Estimated by a model fitted to DFT

According to ML-DFT-HSE06, Asᵢ migration in tetragonal zirconium(IV) oxide (charge state +3) has a migration barrier of 1.92 eV.
According to estimated DFT-r2SCAN, As migration by the vacancy mechanism in Y2O3 in Ia-3 (bixbyite, on O's site, paired with a vacancy of O, charge +3) has a migration barrier of 1.97 eV.
At the surrogate DFT-HSE06 level, Mn migration by the interstitial mechanism in GaN in P63mc (wurtzite, charge 0) shows a migration barrier of 0.94 eV.
According to ML-estimated DFT-HSE06, V_Si-mediated Cr_Si diffusion in 3C-carborundum (charge state +1) has a migration barrier of 6.27 eV.
According to ML-estimated DFT-r2SCAN, V_Zn-mediated Y_Zn diffusion in zinc-blende ZnTe (charge state -1) has a migration barrier of 1.52 eV.
According to surrogate DFT-r2SCAN, Teᵢ migration in rhombohedral yttrium oxide fluoride (charge state 0) has a migration barrier of 1.31 eV.
According to ML-DFT-HSE06, Coᵢ migration in diamond-cubic germanium (charge state +2) has a migration barrier of 0.45 eV.
At the estimated DFT-r2SCAN level, Te migration by the interstitial mechanism in In2O3 in Ia-3 (bixbyite, charge +2) shows a migration barrier of 1.24 eV.
According to ML-DFT-r2SCAN, V_Si-mediated Ni_Si diffusion in diamond-cubic elemental silicon (charge state +1) has a migration barrier of 1.14 eV.
At the ML-predicted DFT-r2SCAN level, Fe migration by the vacancy mechanism in C in Fd-3m (diamond-cubic, on C's site, paired with a vacancy of C, charge -1) shows a migration barrier of 7.08 eV.
At the ML-estimated DFT-r2SCAN level, V_Cd-mediated Ti_Cd diffusion in zinc-blende cadmium(II) telluride (charge state -1) shows a migration barrier of 1.35 eV.
At the estimated DFT-r2SCAN level, Geᵢ migration in zinc-blende gallium monophosphide (charge state +4) shows a migration barrier of 1.85 eV.
At the ML-DFT-r2SCAN level, V_W-mediated Ge_W diffusion in bcc wolfram shows a migration barrier of 2.17 eV.
According to surrogate DFT-r2SCAN, V_B-mediated Be_B diffusion in zinc-blende boron monoarsenide (charge state -4) has a migration barrier of 3.38 eV.
At the ML-predicted DFT-r2SCAN level, P migration by the interstitial mechanism in ZnSe in F-43m (zinc-blende, charge +3) shows a migration barrier of 1.07 eV.
According to surrogate DFT-r2SCAN, W migration by the vacancy mechanism in NiSi in Pnma (orthorhombic, on Ni's site, paired with a vacancy of Ni) has a migration barrier of 2.68 eV.
At the ML-DFT-r2SCAN level, Mnᵢ migration in zinc-blende gallium monoarsenide (charge state +3) shows a migration barrier of 0.88 eV.
According to ML-DFT-HSE06, V_Hf-mediated In_Hf diffusion in monoclinic hafnium(IV) oxide (charge state -5) has a migration barrier of 2.3 eV.
According to estimated DFT-r2SCAN, Crᵢ migration in orthorhombic disilicon dinitride oxide (charge state +3) has a migration barrier of 0.72 eV.
According to ML-estimated DFT-r2SCAN, Mn migration by the interstitial mechanism in TiO2 in I41/amd (anatase, charge +2) has a migration barrier of 0.83 eV.
According to surrogate DFT-r2SCAN, interstitial vanadium diffusion in β-gallium sesquioxide (charge state +1) has a migration barrier of 0.72 eV.
According to estimated DFT-r2SCAN, Moᵢ migration in rhombohedral lanthanum aluminium oxide (charge state +2) has a migration barrier of 1.59 eV.
According to surrogate DFT-r2SCAN, Si migration by the interstitial mechanism in CaF2 in Fm-3m (fluorite-type, charge +4) has a migration barrier of 2.37 eV.
At the estimated DFT-r2SCAN level, P migration by the vacancy mechanism in La2O3 in P-3m1 (hexagonal, on O's site, paired with a vacancy of O, charge +1) shows a migration barrier of 1.72 eV.